Machine-learning estimates, not calculations

ML-DFT-HSE06 predicts that Sn_{Si}-Cd_{Si} in β-Si3N4 in P63/m (remark: shallow levels aren't counted) has a (0/1−) level relative to the valence band maximum of 0.89 eV.

estimated DFT-HSE06 predicts that Sc_{B}-Al_{B} in h-BN in P63/mmc (remark: shallow levels aren't counted) has a (1−/2−) level relative to the valence band maximum of 4.86 eV.